# Approximate values from a learned model for materials that may not exist (not simulated directly)

| Crystal | Symmetry | System | Theory | Remark | Result |
|---|---|---|---|---|---|
| amorphous Si54Mg46 oxide | - | - | ML-r2SCAN | a learned potential made the glass | predicted Eg including tail states 4.29 eV |
| monoclinic yttrium tantalate (YTaO4) | P2/c | O vacancy (Vac_{O}) diffusion, ion charge: -2, path: the easiest | ML-HSE06 on a learned potential's paths | - | migration barrier 0.95 eV |
| Ir(111)–bixbyite-structured In2O3(110) interface | - | - | ML-r2SCAN+rVV10 with HSE06 band edges | - | Schottky barrier height for electrons 0.13 eV |
| Zr6CoN5 | P63/mcm | - | ML-r2SCAN | without LO-TO splitting | ω_max(Γ) 570 cm^-1 |